# Machine-learning estimates for materials that may not exist (not calculations)

Task: estimate the ML-r2SCAN+rVV10 with HSE06 band edges result for ScNiSb (110) on top of Cu2O (111).
Answer: hole barrier from ScNiSb into Cu2O 1.25 eV